formula; space group; system; theory; remark; result
CdO2H2(001) [P212121] contacted by D8m W5Si3(110), lattice match 2; -; -; ML-r²SCAN+rVV10 with HSE06 band edges; this method failed a lab check; Ec − EF at the interface 0.50 eV
Ge; No. 194; substitutional Pt impurity, in the growth that favours it most; ML-r²SCAN with HSE06 band edges; further charges may be stable; formation energy for EF in the middle of the band gap 1.64 eV
ScPt contact on c-BN(110); -; -; ML-r²SCAN with HSE06 band edges; this method failed a lab check; Ec − EF at the interface 2.93 eV
Mn; No. 217; dilute In dopant; ML-r²SCAN; -; solution enthalpy referenced to the pure solute element -0.15 eV
PbO; Pbcm; N on O's site; an ML model of the study of a defect (r²SCAN+rVV10, against HSE06's band edges); further charges may be stable; defect formation enthalpy at mid-gap EF under the growth conditions most favourable to the defect 2.64 eV
Sr4Bi9ZnSbO30; P3; -; ML-HSEsol; -; formation energy per atom -1.33 eV per atom
Cu8NSi2(0001) slab; No. 164; -; ML-r²SCAN; -; electron work function 4.80 eV
amorphous Si61Al24Ca15 oxynitride with 40% N; -; -; ML-r²SCAN+rVV10; a learned potential made the glass; elastic modulus (E) 135 GPa
CaAg; No. 221; -; ML-r²SCAN; -; intrinsic resistivity at 300 K 8.7 μΩ cm
SrCa2GeS4; No. 6; -; ML-r²SCAN; -; hole effective mass mh* 0.64 mₑ
bilayer of Cu3Te2O6I2; -; -; ML-r²SCAN+rVV10; this method failed a lab check; work of adhesion 0.266 J m⁻²
amorphous Ge33Ti7Te60; -; -; ML-r²SCAN+rVV10; a learned potential made the glass; ΔE_form -0.03 eV per atom
Pd2Ge contact on c-BN(110); -; -; ML-r²SCAN with HSE06 band edges; this method failed a lab check; Ec − EF at the interface 2.60 eV
bilayer ThS3; -; -; ML-r²SCAN+rVV10; this method failed a lab check; work of adhesion 0.279 J m⁻²
CsCa2Be3TlTe6; P21; -; ML-r²SCAN; -; high-frequency dielectric constant ε∞ (r2SCAN) 6.20
CsBi4Se7; C2/m; Cs vacancy; ML-r²SCAN with HSE06 band edges; further charges may be stable; ε(0/-) − Ev 0.05 eV
HfZr2CdNi2S9; P-1; -; ML-r²SCAN; -; ε_inf 9.9
bilayer LuBr(OH)2 (group 62); -; -; ML-r²SCAN+rVV10; this method failed a lab check; work of adhesion 0.747 J m⁻²
GaNb(PO4)2(SO4); No. 13; -; ML-r²SCAN; -; ε_inf 2.94
Zn7Al2; P-31m; (11-20) surface; ML-r²SCAN; -; electron work function 4.29 eV
La2MgS4; No. 122; -; ML-r²SCAN+rVV10; -; static dielectric constant 23.8
YAg3PdO4; C2/c; -; ML-r²SCAN; -; shear modulus G 24.2 GPa
K3BiSe4; No. 62; -; ML-r²SCAN; -; hole effective mass mh* 2.82 mₑ
Ba3AlNi9Ge2Pd12; P4mm; -; ML-r²SCAN, quasi-harmonic to first order; -; r²SCAN orientation-averaged coefficient of linear thermal expansion at 300 K 13.6 10⁻⁶/K
La5Zn3; No. 193; -; ML-r²SCAN+rVV10; -; incompressibility 38.0 GPa
Pd17In4Se4(1-11) slab; No. 1; -; ML-GGA-PBEsol; -; surface energy 1.13 J m⁻²
cubic AlAs(110) contacted by cubic LaH2(111); -; -; ML-r²SCAN+rVV10 with HSE06 band edges; this method failed a lab check; Ec − EF at the interface 0.59 eV
Zr2O(PO4)2; No. 12; W-for-Zr substitution; ML-HSE; further charges may be stable; ε(0/-) − Ev 5.09 eV
Fe4CoAl4Si; No. 6; -; ML-r²SCAN; -; incompressibility 140 GPa
Y3Si5 on β-Ga2O3(100); -; -; ML-r²SCAN; -; specific interfacial energy -3.39 J m⁻²
K7Ba4AgGe4F24; No. 5; -; ML-r²SCAN+rVV10; -; predicted energy band gap 3.56 eV
CaInFeMoO6; No. 7; -; ML-r²SCAN+U, with HSE06's ε∞; -; static dielectric constant 30.1